ML estimates for possibly hypothetical materials (not simulated directly):

## amorphous Fe-Zr-Ni-As (25 at.% Zr, 25 at.% Ni and 11 at.% As, balance Fe)
ML-DFT (r2SCAN) results
remark: a learned potential made the glass
formation energy: -0.23 eV/atom

## HgCuLiSiS4(101) surface (space group Pc)
ML-DFT (r2SCAN) results
ionization potential: 5.19 eV